Rough figures, taken from calculations and perturbed at random

Calculations on a single Zr atom replacing Al with one Si atom in place of a host Al atom as its nearest neighbour in α-Al2O3 with approximate HSE06 (remark: some electrons of Si_Al–Zr_Al(-4) may be the host's own; some electrons of Si_Al(-3) may be the host's own) yield a pair binding energy at total charge -4 of 1.93 eV.
Calculations on Ge substituting for Si with substitutional F on the C site as its nearest neighbour in 4H-SiC with approximate HSE06 yield an association energy for F_C(0) + Ge_Si(0) → F_C–Ge_Si(0) of 0.44 eV.
Calculations on a complex of a single Zr atom replacing Al and the V_Al defect at nearest-neighbour separation in wurtzite AlN with approximate HSE06 (remark: v_Al can rearrange into a lower defect) yield an energy released by the reaction Zr_Al(+1) + v_Al(+1) → Zr_Al–v_Al(+2) of -0.99 eV.
Calculations on N substituting for O and Zr occupying one Sc site side by side in cubic Sc2O3 [Ia-3] with approximate HSE06 yield a fixed-charge binding energy (q = +3) of -0.14 eV.
With approximate HSE06, we obtain for Al on Si's site next to N on Si's site in c-Si a pair binding energy for a Fermi level at mid-gap of 1.4 eV.
Calculations on an extra, interstitial O atom beside W on the Hf site in m-HfO2 with approximate HSE06 yield a binding energy for W_Hf(+2) + O_i(+1) → W_Hf–O_i(+3) of -0.9 eV.
With approximate HSE06, we obtain for a vacancy on the F site beside Y substituting for Ca in CaF2 [Fm-3m] a binding energy of the complex formed via Y_Ca(+1) + v_F(0) → Y_Ca–v_F(+1) of -0.01 eV.
With approximate HSE06, we obtain for B on Ge's site next to P on Ge's site in zinc-blende SiGe [F-43m] (an ordered alloy) a binding energy with pair and constituents neutral of 1.68 eV.
Calculations on substitutional F on the O sublattice paired with the La vacancy in rhombohedral perovskite LaAlO3 with approximate HSE06 yield an energy gain upon F_O(+1) + v_La(-2) → F_O–v_La(-1) of 0.57 eV.
With approximate HSE06, we obtain for a complex of Al on the Ga site and an extra, interstitial Li atom in wurtzite GaN [P63mc] a binding energy for all-neutral constituents of 0.19 eV.
Calculations on a nearest-neighbor pair of a Cu interstitial and C at a Si site in α-quartz SiO2 with approximate HSE06 (remark: C_Si–Cu_i can rearrange into a lower defect) yield a binding energy for E_F pinned at the valence band's top of -0.09 eV.
Calculations on the Mg_Hf-Sr_Hf complex in Hf0.5Zr0.5O2 in hafnia's polar orthorhombic form, with Hf and Zr in alternate (001) planes with approximate HSE06 (remark: the host may rearrange around Mg_Hf–Sr_Hf(+2); the host may rearrange around Mg_Hf(+1); a lower state of Mg_Hf(+1) may be missing; the host may rearrange around Sr_Hf(+1)) yield a fixed-charge binding energy (q = +2) of 1.3 eV.
With approximate HSE06, we obtain for the nearest-neighbour configuration of the Bi_Ge substitutional defect and a single Ge vacancy in germanium a binding energy (positive if they attract) (Bi_Ge(+1) + v_Ge(-1) → Bi_Ge–v_Ge(0)) of 1.33 eV.
With approximate HSE06, we obtain for the first-neighbour pair formed by Ga on the Zr sublattice and the Y_Zr substitutional defect in monoclinic ZrO2 [P21/c] (remark: the host may rearrange around Ga_Zr–Y_Zr(0); the host may rearrange around Ga_Zr(+2); the host may rearrange around Y_Zr(+1)) a binding energy at E_F = the host's own trapped hole's level of 1.09 eV.
Calculations on the nearest-neighbour configuration of Ge on the Si sublattice and the Mg-on-Si substitution in β-Si3N4 [P63/m] with approximate HSE06 (remark: the host may rearrange around Ge_Si–Mg_Si(+1)) yield a binding energy (positive if they attract) (Fermi level at the valence band's top) of -0.11 eV.
Calculations on substitutional Ga on the Ti sublattice next to a Nb_Ti substitution in rutile TiO2 with approximate HSE06 (remark: sensitive to the host's soft mode) yield a pair binding energy at total charge 0 of 0.35 eV.
With approximate HSE06, we obtain for the first-neighbour pair formed by Al substituting for Mg and Ga occupying one Mg site in rock-salt MgO a binding energy (Fermi level at the conduction band's bottom) of 0.29 eV.
With approximate HSE06, we obtain for a nearest-neighbor pair of a hydrogen interstitial and beryllium substituting for gallium in zinc-blende GaSb [F-43m] an energy gain upon Be_Ga(-1) + H_i(+1) → Be_Ga–H_i(0) of 0.94 eV.
With approximate HSE06, we obtain for a nearest-neighbor pair of Hf on the Ga site and F replacing an O atom in β-Ga2O3 a binding energy at E_F = the conduction band's bottom of -0.44 eV.
Calculations on a complex of Al on the Zn site and a Mg_Zn substitution in InGaZnO4 [P2/m] (an ordered alloy) with approximate HSE06 yield a binding energy for all-neutral constituents of -0.48 eV.
With approximate HSE06, we obtain for the N_S substitutional defect adjacent to Ti occupying one Mo site in bulk 2H-MoS2 an equilibrium binding energy at the conduction band's bottom of -1.24 eV.
With approximate HSE06, we obtain for the Mg_Ga-Sn_Ga pair in cubic GaAs a binding energy in the neutral charge state of 1.54 eV.
With approximate HSE06, we obtain for aluminum replacing a carbon atom beside an Al_C substitution in C [Fd-3m] a pair binding energy for a Fermi level at the valence band's top of 3.16 eV.
Calculations on Al in place of one Si atom next to substitutional N on the O sublattice in zircon, ZrSiO4 with approximate HSE06 yield a binding energy (attraction positive) for Al_Si(-1) + N_O(-1) → Al_Si–N_O(-2) of -0.48 eV.